Surrogate-model predictions

* 3C-SiC (F-43m, no. 216), Hf hopping between interstitial positions, q=+1: ML-predicted DFT-r2SCAN migration barrier 1.85 eV
* Si, substitutional Al impurity adjacent to an interstitial vanadium atom: ML-predicted DFT-HSE06 E_b for (Al_Si-vanadium_i)[2+] from Al_Si[-] + vanadium_i[2+] + h⁺ (energy cost of separating the pair) 1.19 eV